ML-r2SCAN+rVV10 predicts that ZnCaSbF in P4/nmm, No. 129 has a B_0 of 56 GPa.
ML-DFT-r2SCAN gives SiOS in I2_12_12_1, No. 24 a B_0 of 39.0 GPa.
ML-DFT-r2SCAN gives PdPt4InGe (palladium platinum indium germanide) in P4/mmm, No. 123 a B_0 of 200 GPa.
ML-DFT-r2SCAN gives MnRh5Al4 intermetallic in P4/mmm, No. 123 a B_0 of 207 GPa.
ML-DFT-r2SCAN predicts that Na4Al2TaNbO10 in P21 has a B_0 of 117 GPa.
ML-DFT-r2SCAN predicts that Ti4NiC2 (titanium nickel carbide) in I4/mmm, No. 139 has a B_0 of 184 GPa.
ML-DFT-PBEsol gives V5C3 (vanadium carbide) in I4/mcm, No. 140 a B_0 of 283 GPa.
ML-DFT-r2SCAN gives Mn2NiRh5 intermetallic in Pbam, No. 55 a B_0 of 211 GPa.